ML estimates for real and hypothetical materials (not first-principles results):

Calculations on Ca9Al4Cu6As8P6 [P1] with ML-r2SCAN and r2SCAN+rVV10 yield a static dielectric constant of 18.
Calculations on NH$_4$LiSeO$_4$ [Pna2$_1$, No. 33] with ML-r²SCAN yield a static dielectric constant of 5.3.
With ML-r2SCANh, we obtain for Pt$_2$MgK$_2$O$_6$ [C2/m, No. 12] a static dielectric constant of 8.
Calculations on Cs4Sr4Fe2As2O17 [P1] with ML-r²SCAN yield a static dielectric constant of 10.
With ML-r²SCAN, we obtain for Ti$_5$Ca$_2$Sr$_{15}$Ba$_3$N$_{20}$ [P-1, No. 2] a static dielectric constant of 20.
Calculations on Mg$_3$SeO$_6$ [R-3, No. 148] with ML-r²SCAN yield a static dielectric constant of 9.
Calculations on MnMg$_5$Sb$_4$ [P3m1, No. 156] with ML-r²SCAN yield a static dielectric constant of 26.
Calculations on Sr$_3$SeS$_2$ [P-3m1, No. 164] with ML-r2SCAN and r2SCAN+rVV10 yield a static dielectric constant of 10.
Calculations on CrCsP$_2$O$_7$ [P2$_1$/c, No. 14] with ML-r2SCANh yield a static dielectric constant of 7.
With ML-r2SCAN and r2SCAN+rVV10, we obtain for Rb$_3$P [P3$_1$12, No. 151] a static dielectric constant of 13.
With ML-r2SCAN and r2SCAN+rVV10, we obtain for ScMgCuSe$_3$ [Cmcm, No. 63] a static dielectric constant of 23.
With ML-r2SCAN+U and HSE06, we obtain for VAg$_3$F$_6$ [C2/m, No. 12] a static dielectric constant of 9.
Calculations on KLiWO$_4$·H$_2$O [Pbca, No. 61] with ML-r2SCAN0 yield a static dielectric constant of 5.4.
With ML-HSE, we obtain for ScLiO$_2$ [R-3m, No. 166] a static dielectric constant of 25.
With ML-r²SCAN, we obtain for ErNbO₄ (erbium niobate) [I4₁/a, tetragonal] a static dielectric constant of 20.
Calculations on Sc3CuSiSe7 [P63] with ML-r2SCAN and r2SCAN+rVV10 yield a static dielectric constant of 17.
Calculations on RbTiO$_{10}$N$_3$ [P2$_1$, No. 4] with ML-r2SCAN+rVV10 yield a static dielectric constant of 6.3.
With ML-r2SCAN and r2SCAN+rVV10, we obtain for BiBa$_2$LiSe [P4/m, No. 83] a static dielectric constant of 17.
Calculations on Ti$_3$Lu$_4$O$_{12}$ [P-1, No. 2] with ML-r²SCAN yield a static dielectric constant of 26.
Calculations on MnPb$_2$Cl$_6$ [P2$_1$/c, No. 14] with ML-r2SCAN and r2SCAN+rVV10 yield a static dielectric constant of 21.
With ML-r2SCAN and HSE06, we obtain for CrCuSe$_2$ [R3m, No. 160] a static dielectric constant of 16.
With ML-r2SCAN and r2SCAN+rVV10, we obtain for AgLiAsF$_{11}$ [P-1, No. 2] a static dielectric constant of 5.1.
With ML-r2SCAN+U and HSE06, we obtain for W$_2$Ni$_2$SiO$_{10}$ [Cc, No. 9] a static dielectric constant of 16.
With ML-r²SCAN, we obtain for HfRb$_3$F$_7$ [P4/mbm, No. 127] a static dielectric constant of 8.
Calculations on Sm2BaIrO6 [P21/c] with ML-PBEsol+U yield a static dielectric constant of 21.
Calculations on BaYO(BO₃) [P2/c, No. 13] with ML-r²SCAN yield a static dielectric constant of 13.
With ML-HSE, we obtain for ordered Hf$_{0.5}$Ti$_{0.5}$O$_2$ [I4$_1$/amd, No. 141] a static dielectric constant of 19.
Calculations on RbPbVCl6 [P312] with ML-r2SCAN+U+rVV10 and HSE06 yield a static dielectric constant of 9.
Calculations on Bi$_7$TaY$_8$O$_{32}$ [Pmc2$_1$, No. 26] with ML-r²SCAN yield a static dielectric constant of 20.
With ML-r2SCAN+U and HSE06, we obtain for Fe$_2$O$_3$·5H$_2$O [C2, No. 5] a static dielectric constant of 7.
With ML-r2SCAN+rVV10 and HSE06, we obtain for NaCeS2 [R-3m] a static dielectric constant of 12.
With ML-r2SCAN and r2SCAN+rVV10, we obtain for Ag$_2$CsICl$_2$ [P2$_1$/m, No. 11] a static dielectric constant of 7.